Zr9Sc2Si2C5 (Fm-3m); ML-DFT (r2SCAN); K0: 146 GPa
Ag₃Mg₂AuGe₂Te₈ (P4̄); ML-r2SCAN+rVV10; K0: 45.5 GPa
Li₆Ta₉Se₄N₈ (Immm); ML-DFT (r2SCAN); K0: 143 GPa
LaMg5Ag2 (Immm); ML-DFT (r2SCAN); K0: 48.3 GPa
TiGeO4 (C2/c); ML-DFT (r2SCAN); K0: 116 GPa
Nd₁₆Mo₁₅O₄₈Te (P1̄); ML-r2SCAN+U; K0: 175 GPa
Na₁₂MnO₇ (C2); ML-r2SCAN+U; K0: 47.5 GPa
Ca₃CuGa₂ (Cm); ML-DFT (r2SCAN); K0: 38.4 GPa
Ba2Cu4Sb3As (P-4m2); ML-DFT (r2SCAN); K0: 65 GPa
K2Mg2Zn3Bi3As4 (R3m); ML-r2SCAN+rVV10; K0: 39.0 GPa
Hf3Ni2Ga4 (Cm); ML-DFT (r2SCAN); K0: 145 GPa
Cs₂Mg₃Tl₂Ga₇Ag₁₈Pd (P4/mmm); ML-r2SCAN+rVV10; K0: 49.5 GPa
Y4ScMg5 (P4/mmm); ML-DFT (r2SCAN); K0: 45.0 GPa
LaTaNb (Imma); ML-DFT (r2SCAN); K0: 90 GPa
HfZr3C4 (Pm-3m); ML-DFT (r2SCAN); K0: 234 GPa
Mn10FeGe9N20 (I-4); ML-DFT (r2SCAN); K0: 170 GPa